Estimates, from a fitted model

Each compound, then its ML-estimated Debye characteristic temperature [kelvins]
Li(NiSe)2 240
Bi2Rh3Pd0.5S2 190
Pt0.97S1.8Se0.2 250
Fe2O12Si3Sr3 [Ia-3d, cubic] 620
SrCuSn 240
SrPdAs3 250
Zn0.8Cd0.2 280
NdHS 370
TiCdS3 280
Cs(NiS)2 200
HfCu4.38Ag0.62 300
Ir0.79Pt0.21Te2 [P-3m1, trigonal] 200
SmScTl 210
TbCr6Bi6 200
HoSe2Pd2C 220
Sc4SeTe4 260
DyNi2Pb2 190
Pt0.8Ru0.2 280
Yb2ZnTe4 160
La3Sn8Sb3Se5S12 210
VAg3Te4 130
Na0.3Nb0.8Ta0.2S2 290
NaFe4W5O20 [P-1, triclinic] 380
Li4Tm2Sn5O15 490